In place of calculations or measurements, all entries below give a machine-learned model's estimate of what the named method would yield. Some random noise has been added.

Estimated pair binding energy for the first-neighbour pair formed by C on the Se sublattice and the W adatom in monolayer MoSe2 (remark: all defects neutral) (ML-estimated HSE06): 1.2 eV.
ML-estimated HSE06 puts the pairwise binding energy for one H atom in an interstitial position as a nearest neighbour of Ag at an interstitial site in ZrSiO4 (I41/amd) (remark: all defects neutral) at 0.91 eV.
The entry for the defect formed when the Sn monovacancy captures the Cu_i defect in SnO records the ML-estimated HSE06 pair stabilization energy (energy saved by combining two neutral defects into a neutral complex) as 1.03 eV.
With exchange and correlation described by ML-estimated HSE06, the binding energy (drop in energy from two distant neutral defects to one neutral pair) for Ru at an interstitial site immediately neighbouring a single Zr vacancy in monoclinic ZrO2 is 9.3 eV.
ML-estimated HSE06 puts the binding energy (energy released when two neutral defects form a neutral pair) for the first-neighbour pair formed by a single In atom replacing W and interstitial N in bulk 2H-WSe2 at about 1.11 eV.
The ML-estimated HSE06 result for the binding energy of a single S adatom and a single Bi atom replacing W side by side in monolayer WS2 (remark: all defects neutral) is 0.7 eV.
ML-estimated HSE06 | a complex of the F_O substitutional defect and an interstitial Mn atom at nearest-neighbour separation in LaAlO3 (R-3c) | neutral-state binding energy | 0.63 eV
Based on ML-estimated HSE06, the pairing energy (isolated neutral defects minus neutral pair, positive if bound) for an empty Mo lattice site with the vanadium-on-Te substitution as its nearest neighbour in monolayer MoTe2 is estimated at about 3.1 eV.
The neutral complex binding energy that ML-estimated HSE06 assigns to W occupying one Te site and one Sc atom adsorbed on the sheet side by side in monolayer MoTe2 is 2.48 eV.
What does ML-estimated HSE06 give for the binding energy of Li on the Al sublattice paired with Br on the N sublattice at nearest-neighbour distance in wurtzite AlN (remark: all defects neutral)? 6.6 eV.
The short answer is that the ML-estimated HSE06 neutral complex binding energy for the Cl interstitial immediately neighbouring the Zr interstitial in SrTiO3 (I4/mcm) is 3.4 eV.
The short answer is that the ML-estimated HSE06 pair dissociation energy (energy needed to split the neutral pair into isolated neutral defects) for substitutional Bi on the Ge site paired with a single Ge vacancy at nearest-neighbour distance in rutile GeO2 is 3.9 eV.
